Within ML-r2SCAN, CaNi2Cu3 [Cmcm] is found to have an electrical resistivity at 300 K of 12 micro-ohm cm.

Within ML-PBEsol with spin–orbit coupling, CrB-type ThPt is found to have an electrical resistivity at 300 K of 16 micro-ohm cm.

Cu3Sb2 [Pnma] was studied in ML-r2SCAN, where its electrical resistivity at 300 K equals 20 micro-ohm cm.

Pb [I41/amd] was studied in ML-PBEsol with spin–orbit coupling, where its electrical resistivity at 300 K equals 24 micro-ohm cm.

Within ML-r2SCAN, CePt5Sb [P-1] is found to have an electrical resistivity at 300 K of 39 micro-ohm cm.

Zr6Sc3Co8N10 [P4mm] was studied in ML-r2SCAN, where its electrical resistivity at 300 K equals 37 micro-ohm cm.

Within ML-r2SCAN, SrLaBi2Pd3 [P6_3/m] is found to have an electrical resistivity at 300 K of 79 micro-ohm cm.

LiMg4 [I4/mmm] was studied in ML-r2SCAN, where its electrical resistivity at 300 K equals 6 micro-ohm cm.

Within ML-PBEsol, FeNi2Ge4 [C2/m] is found to have an electrical resistivity at 300 K of 30 micro-ohm cm.

Y3Pd2Ag3 [I4/mmm] was studied in ML-PBEsol with spin–orbit coupling, where its electrical resistivity at 300 K equals 20 micro-ohm cm.

Within ML-r2SCAN, CaPtB [P4/nmm] is found to have an electrical resistivity at 300 K of 27 micro-ohm cm.

CaIrGaAl [Cmc2_1] was studied in ML-PBEsol, where its electrical resistivity at 300 K equals 22 micro-ohm cm.